Machine-learning estimates, not calculations

Q: What does surrogate HSE06 give for a nearest-neighbor pair of a Cu_Ga substitution and substitutional Be on the Ga sublattice in β-Ga2O3 (remark: shallow levels aren't counted)?
A: The transition level for -1/-2 relative to the VBM is 2.13 eV.

Q: What does ML-HSE06 give for the nearest-neighbour pair of the F_O substitutional defect and an extra Co atom between lattice sites in HfSiO4 (space group I41/amd) (remark: shallow levels aren't counted)?
A: The thermodynamic 0/-1 level above the valence band is 6.11 eV.